Estimated by a model fitted to DFT

formula & functional & remark & result \\
\hline
TaC(100)/SrS(100) interface & estimated r²SCAN+rVV10 & this method failed a lab check: work of separation & separation work 0.63 J m⁻² \\
P63/mmc Ti(10-11) on Fm-3m NaBr(100) & estimated r²SCAN+rVV10 & this method failed a lab check: work of separation & separation work 0.55 J m⁻² \\
Mo$_5$Ge$_3$(110)/SnSe$_2$(0001) interface & estimated r²SCAN+rVV10 & this method failed a lab check: work of separation & separation work 2.75 J m⁻² \\
Fd-3m La2Hf2O7(110) on F-43m ScPtSb(110) & estimated r²SCAN+rVV10 & - & separation work 0.93 J m⁻² \\
LiGa(110)/Ru(10$\bar{1}$0) interface & estimated r²SCAN+rVV10 & - & separation work 3.29 J m⁻² \\
TiAl(110)/YCo$_5$(0001) interface & estimated r²SCAN+rVV10 & - & separation work 4.08 J m⁻² \\
NbAu$_2$(11$\bar{2}$0)/CaP(10$\bar{1}$0) interface & estimated r²SCAN+rVV10 & this method failed a lab check: work of separation & separation work 2.27 J m⁻² \\
P63/mmc ZrNi3(0001) on P63mc BeO(10-10) & estimated r²SCAN+rVV10 & this method failed a lab check: work of separation & separation work 1.92 J m⁻² \\
Pd$_7$Se$_4$(110)/WTe$_2$(001) interface & estimated r²SCAN+rVV10 & - & separation work 0.94 J m⁻² \\
P4/mbm Nb3Si2(110) on Fm-3m Ni(110) & estimated r²SCAN+rVV10 & - & separation work 5.23 J m⁻² \\
Nb$_2$AlC(0001)/Si$_2$N$_2$O(100) interface & estimated r²SCAN+rVV10 & this method failed a lab check: work of separation & separation work 3.51 J m⁻² \\
Sr(111) deposited on LaInO$_3$(001) & estimated r²SCAN+rVV10 & this method failed a lab check: a work of adhesion's change between two substrates & ideal work of separation (W$_{sep}$) 2.33 J m⁻² \\
I41md NbAs(001) on P63/mmc PtSb(10-11) & estimated r²SCAN+rVV10 & - & separation work 3.67 J m⁻² \\
Ni(100)/TiO$_2$(110) [P4$_2$/mnm] interface & estimated r²SCAN+rVV10 & this method failed a lab check: work of separation & separation work 1.52 J m⁻² \\
Sb$_2$Te$_3$(0001)/Mg$_2$Sn(111) interface & estimated r²SCAN+rVV10 & - & separation work 0.5 J m⁻² \\
P6/mmm YSi2(10-10) on Fm-3m Co2FeAl(100) & estimated r²SCAN+rVV10 & - & separation work 5.2 J m⁻² \\
Ru$_2$Si(100)/Pt$_2$Ge$_3$(100) interface & estimated r²SCAN+rVV10 & - & separation work 4.06 J m⁻² \\
Fm-3m Ni(100) on P63/mmc Co(0001) & estimated r²SCAN+rVV10 & - & separation work 4.33 J m⁻² \\
Ta$_6$S(001)/Nb$_3$Si(110) interface & estimated r²SCAN+rVV10 & - & separation work 5.43 J m⁻² \\
NiAl(110) on TaN(10−10) (tungsten carbide structure) & estimated r²SCAN+rVV10 & this method has passed no lab check, and failed one on pairs that react & ideal work of separation (W$_{sep}$) 1.82 J m⁻² \\
Bi$_4$O$_7$(010)/Mg$_2$Ge(111) interface & estimated r²SCAN+rVV10 & - & separation work 0.97 J m⁻² \\
Ti$_5$Se$_4$(110)/Cu(110) interface & estimated r²SCAN+rVV10 & - & separation work 1.66 J m⁻² \\
R-3m B6P(0001) on R-3m NiCl2(0001) & estimated r²SCAN+rVV10 & - & separation work 0.26 J m⁻² \\
RbHoSe$_2$(10$\bar{1}$4)/V$_2$MoO$_8$(010) interface & estimated r²SCAN+rVV10 & - & separation work 0.97 J m⁻² \\